Machine-learning estimates, not calculations

crystal & space group & case & functional & result \\
\hline
HfO2 & P21/c & W atom at an interstitial site with charge 0, monoclinic & estimated HSE06 & migration enthalpy 2.9 eV \\
SiC & P63mc & As_i in charge state -1, 4H & surrogate HSE06 & migration barrier 1.85 eV \\
wurtzite BeO & - & interstitial vanadium diffusion, doubly positive & surrogate HSE & migration barrier 1.97 eV \\
tetragonal ZrO2 & - & +2 state of interstitially diffusing Co & ML-estimated HSE06 & rate-limiting migration barrier 1.83 eV \\